Compound	Symmetry	Theory	Result
cubic BiAgFr2Cl6	#225	ML-r2SCAN+rVV10	modulus of elasticity 33 GPa
La4O3Br6	C2/c	ML-r2SCAN+rVV10 shifted to the HSE06 gap	direct absorption onset at α = 10 μm⁻¹ 5.8 eV